Properties predicted by machine learning for possibly hypothetical materials (not calculations).

At the ML-DFT-r2SCAN level, Lu₂YSiC in Cmcm, orthorhombic shows a room-temperature resistivity of 61 micro-ohm cm.

According to ML-r2SCAN+rVV10 with HSE06 band edges, the Ti(101̄0)/MoS₂ monolayer contact (remark: this method failed a lab check) has an electron Schottky barrier of 1.12 eV.

At the ML-DFT-HSE06 level, YAsTiO₅ in Pbca, orthorhombic shows a predicted Eg of 3.90 eV.

At the ML-DFT-r2SCAN level, La₂(SeO₃)₂(SeO₄) in C2/c, monoclinic (remark: without LO-TO splitting) shows a highest optical phonon frequency at Γ of 904 cm-1.

At the ML-DFT-r2SCAN level, the RaCaAlF₇(001) surface in P2/c, monoclinic shows an ionization potential (IP) of 7.65 eV.

According to ML-DFT-r2SCAN, BaHg2O4 in P3 has a r2SCAN electronic dielectric constant of 4.91.

According to ML-DFT-r2SCAN, YCa₄Zn₅ in P4/mmm, tetragonal has an unscreened plasma frequency of 4.99 eV.

According to ML-r2SCAN+rVV10 with HSE06 band edges, the Co(101̄0)/PdS₂ monolayer contact (remark: this method failed a lab check) has an electron Schottky barrier of 0.88 eV.

According to ML-DFT-r2SCAN, a largely disordered IrSc gate on HfO₂ (remark: a learned potential made the glass) has a work per unit area to separate the interface without relaxation of 4.41 J/m².

At the ML model of a learned potential level, glassy Al₀.₅Y₀.₃₁Ge₀.₁₉O₁.₅₉₅ shows a ρ of 3.89 g/cc.

According to ML-r2SCAN with HSE06 band edges, a missing O atom in Bi₂W₃O₁₂ in P2₁/c, monoclinic (in the growth limit that most favours this defect) (remark: further charges may be stable) has an energy of defect formation with the Fermi level at the gap centre of 0.07 eV.

According to ML-DFT-r2SCAN, Sc₅InGa₆ in Immm, orthorhombic has a G of 41.8 GPa.

At the ML-r2SCAN+rVV10 level, Y₄Mg₃S₉ in I4₁/amd, tetragonal shows an average linear thermal expansion coefficient at 300 K of 7.3 ×10⁻⁶ K⁻¹.

According to ML-r2SCAN+rVV10 with HSE06 band edges, Lu₂O₃(110) covered by SiO₂(101) (P4₁2₁2) has a valence-band offset (SiO₂ minus Lu₂O₃) of -1.46 eV.

According to ML-DFT-r2SCAN, PdH/Si(100), with interfacial Cl has an interfacial energy of -0.81 J/m².

According to ML-DFT-HSE06, amorphous As45Y44Ta11 oxide (remark: a learned potential made the glass) has a predicted gap with tail states of 4.89 eV.